Formula & Symmetry & Theory & B0 [GPa] \\
\hline
Ag2Al2Zn & R-3m, #166 & ML-r²SCAN & 101 \\
Au5Ca14Ru2Sc35Zn16 & Cm, #8 & ML-r²SCAN & 55 \\
In5S14Sn8 & P6/mmm, #191 & ML-r²SCAN & 47.8 \\
BN7Ru3Th6 & I4/mmm, #139 & ML-r²SCAN & 204 \\
Ge2Te7VZr & C2, #5 & ML-r2SCAN+U & 22.0 \\
MgO20Ti11 & Pm, #6 & ML-r2SCAN+U & 170 \\
O12W6Y & R-3, #148 & ML-r²SCAN & 138 \\
HfNb2P6Se18 & P1, #1 & ML-r2SCAN+rVV10 & 21.1 \\
AgCa5Ir15W3 & Cmmm, #65 & ML-r²SCAN & 200 \\
LaScSi2 & Amm2, #38 & ML-r²SCAN & 84 \\
Al4CuHf8Li3O24 & P21, #4 & ML-r²SCAN & 175 \\
O8PdW2 & C2/m, #12 & ML-r²SCAN & 40.4 \\